Estimates, from a fitted model

For each compound: ML-estimated second-order elastic constant C11 [gigapascals]; ML-estimated Debye θ [K]
Mn0.98Mg0.005Ni0.005Ca0.01CO3 (space group R-3c): 220, 527
Ca<sub>6</sub>Ti<sub>2</sub>Ge<sub>2</sub>InN<sub>5</sub>: 150, 422
FeLu<sub>2</sub>: 100, 192
HoRh<sub>4</sub>Si<sub>4</sub>: 310, 433
Bi<sub>1.99</sub>K<sub>0.01</sub>S<sub>3</sub>: 43, 195
CoPr2PdO5: 230, 362
HfFe3Mo2: 320, 391
GdBi<sub>3</sub>: 72, 131
Ga<sub>0.2</sub>Al<sub>0.6</sub>Co<sub>6.32</sub>W<sub>0.88</sub>: 280, 445
KCaF3: 110, 419
KCl<sub>0.8</sub>Br<sub>0.2</sub>: 39, 214
Zr<sub>0.6</sub>Re<sub>0.4</sub>Br<sub>2.87</sub>: 20, 123
ZrZn<sub>2</sub>O<sub>4</sub>: 250, 479
Fe0.88Ni0.12: 190, 424
VBiCl: 71, 167
Li3AlGe3N6: 220, 661
VGe<sub>2</sub>: 260, 492
La0.94Tb0.06Br3: 53, 179
Re<sub>0.95</sub>Mo<sub>0.05</sub>: 585, 399
Cu<sub>0.972</sub>Ag<sub>0.028</sub>: 170, 336
PdTmZn<sub>4</sub>: 170, 301
Na<sub>1.8</sub>K<sub>0.2</sub>O: 100, 456
KSrF<sub>3</sub>: 90, 336
EuTi<sub>0.9</sub>Sb<sub>0.1</sub>O<sub>3</sub>: 300, 510